Machine-learning estimates, not calculations

Q: What does ML-HSE give for Al(Zr)–F(i) in hafnium zirconate (Pc) (an ordered alloy)?
A: The binding energy Eb (neutral defects, isolated defects minus complex) is 1.46 eV.

Task: estimate the ML-HSE result for C on S's site next to interstitial Li in 2H-MoS2 (P63/mmc).
Answer: binding energy Eb ((C(S)–Li(i))^{+1} formed from C(S)^{0} + Li(i)^{+1}, isolated defects minus complex) 0.37 eV

Q: What does surrogate HSE give for As(N)–C(B) in h-boron nitride (P63/mmc)?
A: The binding energy Eb (neutral defects, isolated defects minus complex) is 1.47 eV.

Q: What does estimated HSE give for B on Zn's site next to a vacancy of In in InGaZnO4 (P2/m) (an ordered alloy)?
A: The binding energy Eb ((B(Zn)–V(In))^{+1} formed from B(Zn)^{+1} + V(In)^{0}, isolated defects minus complex) is 0.49 eV.

Task: estimate the ML-HSE result for As on Si's site next to interstitial Cr in diamond cubic Si (Fd-3m).
Answer: binding energy Eb ((As(Si)–Cr(i))^{+2} formed from As(Si)^{+1} + Cr(i)^{+1}, isolated defects minus complex) -0.41 eV

Task: estimate the estimated HSE result for Zn(La)–Mn(i) in hexagonal lanthanum(III) oxide (P-3m1).
Answer: binding energy Eb ((Zn(La)–Mn(i))^{+1} formed from Zn(La)^{-1} + Mn(i)^{+2}, isolated defects minus complex) 1.34 eV

Task: estimate the surrogate HSE result for Ba(Ti)–Re(Ti) in rutile (titania).
Answer: binding energy Eb ((Ba(Ti)–Re(Ti))^{-1} formed from Ba(Ti)^{-2} + Re(Ti)^{+1}, isolated defects minus complex) 0.2 eV

Q: What does estimated HSE give for Sc(Ti)–Co(i) in tetragonal strontium titanium oxide?
A: The binding energy Eb (neutral defects, isolated defects minus complex) is 3.14 eV.

Q: What does ML-HSE give for Si on Se's site next to a vacancy of Se in 2H-WSe2 (P63/mmc)?
A: The binding energy Eb ((Si(Se)–V(Se))^{-2} formed from Si(Se)^{-2} + V(Se)^{0}, isolated defects minus complex) is 0.25 eV.

Task: estimate the ML-HSE result for Si on Ga's site next to interstitial Be in wurtzite GaN (P63mc).
Answer: binding energy Eb (p-type limit, EF = Ev, isolated defects minus complex) -0.97 eV

Q: What does surrogate HSE give for As(Si)–Au(C) in 4H-carborundum?
A: The binding energy Eb ((As(Si)–Au(C))^{+2} formed from As(Si)^{+1} + Au(C)^{+1}, isolated defects minus complex) is 0.12 eV.

Q: What does ML-HSE give for Al on Ga's site next to Y on In's site in CuAu-I ordered InGaAs2 (P-4m2) (an ordered alloy)?
A: The binding energy Eb ((Al(Ga)–Y(In))^{0} formed from Al(Ga)^{0} + Y(In)^{0}, isolated defects minus complex) is -0.06 eV.